Ba<sub>9</sub>Mg<sub>4</sub>C [I4/m, #87] was studied in ML-DFT-r2SCAN, where its interband ε<sub>2</sub> at 1.25 eV equals 17.7.